Machine-learning estimates, not calculations

According to ML-estimated HSE06, the Cd(Zr)–Sc(Zr) complex in monoclinic ZrO₂ [P2₁/c] (remark: shallow levels aren't counted) has a trap level E_t − E_v (0/-1) of 0.91 eV.
At the ML-estimated HSE06 level, the Zr(Ge)–v(Ge) complex in rutile GeO₂ (remark: shallow levels aren't counted) shows a trap level E_t − E_v (+1/0) of 0.17 eV.